Crystal	Space group	System	Theory	Remark	Result
Si<sub>0.58</sub>Mg<sub>0.28</sub>Al<sub>0.14</sub>O<sub>1.65</sub> glass	-	-	ML-r2SCAN+rVV10	a learned potential made the glass	energy of formation ΔE<sub>f</sub> -3.00 eV atom⁻¹
Y<sub>2</sub>MnCuC	P4/mmm	(110) surface plane	ML-r²SCAN	-	vacuum work function 2.93 eV
Os(0001) coating on Sn-terminated Ti<sub>2</sub>SnC(0001) (211 MAX type)	-	-	ML-r2SCAN+rVV10	this method failed a lab check	W<sub>sep</sub> 3.44 J m-2
AlBeBO4(010)	Pnma, #62	-	ML-r²SCAN	-	surface energy per unit area 1.45 J m-2
CaC<sub>2</sub>Mo<sub>2</sub>O<sub>6</sub>F<sub>6</sub>	R-3	(0001) surface plane	ML-r2SCAN+rVV10	-	E<sub>vac</sub> − E<sub>VBM</sub> 7.41 eV
K0.5Ag0.5Nb0.5Sb0.5O3/PbHfO3 on La0.5Bi0.5Ga0.25Sc0.75O3(001)	-	-	an ML model of a dielectric-dependent hybrid+SOC	this method failed a lab check	electron barrier from K<sub>0.5</sub>Ag<sub>0.5</sub>Nb<sub>0.5</sub>Sb<sub>0.5</sub>O<sub>3</sub> into PbHfO<sub>3</sub> 0.00 eV
AcH<sub>2</sub>(111) deposited on FeS<sub>2</sub>(100)	-	-	ML-r2SCAN+rVV10 with HSE06 band edges	this method failed a lab check	n-type Schottky barrier 0.36 eV
CuAu(101) coating on MgWO<sub>4</sub>(−111) (wolframite type)	-	-	ML-r2SCAN+rVV10 with HSE06 band edges	-	n-type Schottky barrier 0.93 eV